Q: What does ML-r2SCAN with HSE06's shift give for non-crystalline SiAsSeS (atomic ratio Si:As:Se:S = 4:24:34:38) (remark: a learned potential made the glass; this method failed a lab check)?
A: The estimated Tauc gap is 1.86 eV.

Q: What does ML-r2SCAN with HSE06's shift give for non-crystalline Ti–Y–Ba–O–N (29.7 at.% Ti, 5.3 at.% Y, 2.6 at.% Ba, 47.4 at.% O and 15 at.% N) (remark: a learned potential made the glass; this method failed a lab check)?
A: The estimated Tauc gap is 3.37 eV.